Q: What does ML-r2SCAN+rVV10 give for melt-quenched amorphous zirconium-germanium-phosphorus-sulfur (6 at.% Zr, 26 at.% Ge, 16 at.% P and 52 at.% S) (remark: a learned potential made the glass)?
A: The mass density (ρ) is 3.11 g/cc.

Task: estimate the ML-r2SCAN+rVV10 result for melt-quenched amorphous P21.6Y9.7O68.7 (remark: a learned potential made the glass).
Answer: mass density (ρ) 3.31 g/cc

Q: What does ML-r2SCAN+rVV10 give for melt-quenched amorphous In25.1B5.5Y5.1Si3.5O60.7 (remark: a learned potential made the glass)?
A: The mass density (ρ) is 5.81 g/cc.

Q: What does ML-r2SCAN+rVV10 give for melt-quenched amorphous germanium-arsenic-sulfur (37 at.% Ge, 16 at.% As and 47 at.% S) (remark: a learned potential made the glass)?
A: The mass density (ρ) is 3.60 g/cc.

Q: What does ML-r2SCAN+rVV10 give for melt-quenched amorphous Hf28Lu3.9Pb3.2O65 (remark: a learned potential made the glass)?
A: The mass density (ρ) is 9.35 g/cc.

Q: What does ML-r2SCAN+rVV10 give for melt-quenched amorphous W16.8Hf14.3O48.2N20.7 (remark: a learned potential made the glass)?
A: The mass density (ρ) is 8.29 g/cc.

Task: estimate the ML-r2SCAN+rVV10 result for amorphous Sb48As25Se27 (remark: a learned potential made the glass).
Answer: mass density (ρ) 5.58 g/cc

Task: estimate the ML-r2SCAN+rVV10 result for melt-quenched amorphous Sn21.9In7.3W4O66.8 (remark: a learned potential made the glass).
Answer: mass density (ρ) 6.69 g/cc

Task: estimate the ML-r2SCAN+rVV10 result for melt-quenched amorphous Sn16.4Zn16Ga5.6In2O60.1 (remark: a learned potential made the glass).
Answer: mass density (ρ) 6.17 g/cc

Task: estimate the ML-r2SCAN+rVV10 result for melt-quenched amorphous Ta21.4Al6.6Y3.5O68.6 (remark: a learned potential made the glass).
Answer: mass density (ρ) 6.77 g/cc

Q: What does ML-r2SCAN+rVV10 give for melt-quenched amorphous Sn21.5Zn8.9P3.2Hf2.1O64.2 (remark: a learned potential made the glass)?
A: The mass density (ρ) is 6.20 g/cc.

Task: estimate the ML-r2SCAN+rVV10 result for melt-quenched amorphous Si30.5In3.4O66.1 (remark: a learned potential made the glass).
Answer: mass density (ρ) 2.59 g/cc